Reminder to self: ML-estimated fundamental band gap of GdGeOSe = 1.0 eV.
Reminder to self: ML-estimated formation enthalpy of Cl2INaO2 = -0.73 eV/atom.
Reminder to self: ML-estimated Debye temperature of Fe12P5.25As1.75La2 (P-6) = 460 K.
Reminder to self: ML-estimated fundamental band gap of Ni0.5Zn0.5Br2 = 3.5 eV.